Estimated by a model fitted to DFT

[estimated r2SCAN+rVV10] ZrRu(111) (Pm-3m)/molybdenum disulfide (0001) (R3m) (remark: this method failed a lab check: work of separation): work of separation = 1.8 J/m²
[estimated r2SCAN+rVV10] Pnnm Pd2B(110) on F-43m NiMnSb(111): work of separation = 3.1 J/m²
[estimated r2SCAN+rVV10] Cu6Sn5(001) (C2/c)/antimony(01-15) (R-3m): work of separation = 1 J/m²
[estimated r2SCAN+rVV10] Immm Na2PtO2(011) on Pnma BaCO3(001): work of separation = 1.1 J/m²
[estimated r2SCAN+rVV10] aluminum phosphide (111)A (F-43m)/praseodymium niobate (22-1) (C2/c): work of separation = 1.5 J/m²
[estimated r2SCAN+rVV10] LiTl(110) (Pm-3m)/magnesium metavanadate (001) (C2/m) (remark: this method failed a lab check: work of separation): work of separation = 0.9 J/m²
[estimated r2SCAN+rVV10] YCu5(10-10) (P6/mmm)/tungsten(100) (Pm-3n): work of separation = 3.9 J/m²
[estimated r2SCAN+rVV10] thorium(111) (Fm-3m)/V3S(101) (I-42m): work of separation = 2.8 J/m²